Estimates, from a fitted model

# ML-estimated modulus of elasticity [GPa]; ML-estimated Debye temperature [kelvin]; ML-estimated melting point [K]; ML-estimated bulk modulus [GPa]; ML-estimated volume per atom [Å³/atom]
lanthanum holmium tantalum oxide LaHo$_2$TaO$_7$ is 203 423 2476 146 13.74
hafnium zirconium gold carbide HfZrAuC is 193 292 2252 175 16.19
Ag$_2$Se$_{0.97}$S$_{0.03}$ is 34.9 154 1105 66 20.2
beryllium selenide Be$_{0.85}$Se$_{0.15}$ is 215 781 1809 99 10.24
Ca$_2$V$_3$Ge$_4$N is 160 393 1614 105 16.63
barium gadolinium tantalum oxide Ba$_2$GdTaO$_6$ is 183 388 2614 148 15.35
Na2AgPb is 31.8 166 746 28.6 25.1
Cr$_{0.05}$Rh$_{0.95}$SF$_9$ is 23.1 216 374 15.6 13.23
InTaAlH$_5$N$_2$ is 53 275 790 34.5 12.06
FCu$_{13}$ is 130 335 1236 135 11.87
Cr0.2Mo0.8B2 is 460 783 2451 280 8.49
DyFeAsO is 126 307 1835 100 15.81
TiNb$_4$CS$_4$ is 176 395 2006 128 15.84
Cu$_2$Se$_{0.02}$S$_{0.98}$ is 63 255 1330 87 15.23
Zr$_2$V$_8$C$_9$O is 379 750 2600 243 10.23
Fm-3m GeV0.81Zr0.19 is 243 487 1779 145 15.05
Mn0.14Co0.86NiGe is 172 360 1207 170 12.16
Cd3Fe0.5Cu1.5 is 96 253 851 88 17.20
strontium barium tin oxide Sr$_{0.02}$Ba$_{0.98}$SnO$_3$ is 249 523 2091 172 13.87
tungsten molybdenum carbide W$_{0.94}$Mo$_{0.06}$C is 653 660 3288 395 10.39
Sr$_7$SiN$_6$ is 77 307 1559 69 19.42
Y$_2$Si$_2$Ag$_2$SO$_{11}$ is 104 409 1366 108 12.54
Cu$_2$Fe$_{0.06}$Si$_{0.94}$Se$_3$ is 67 254 1045 65 21.1
Gd$_3$Co$_{3.62}$Al$_{0.38}$ intermetallic is 85 241 1267 80 18.77
EuNiSeO is 81 236 1570 68 17.81
AlNi$_{0.79}$Cu$_{0.21}$ intermetallic is 185 484 1699 149 12.24
Co21.4Sn1.6B6 is 221 425 1453 226 10.15
iron phosphide Fe$_2$P$_3$ is 321 697 1430 168 12.58
silver germanide Ag$_3$Ge is 82 223 922 98 16.89
cobalt carbide CoC$_2$ (Fm-3m, #225) is 314 750 1690 276 8.13
Fe$_2$MnSi$_{0.39}$Al$_{0.61}$ is 281 525 1634 192 11.40
Ta4GaN3 is 332 385 2312 290 12.11